| Crystal | Theory | Remark | Work of separation (WoS) [J/m^2] |
|---|---|---|---|
| Fm-3m Al(100) on I-42d CuAlS2(110) | ML-r²SCAN+rVV10 | this method failed a lab check | 0.80 |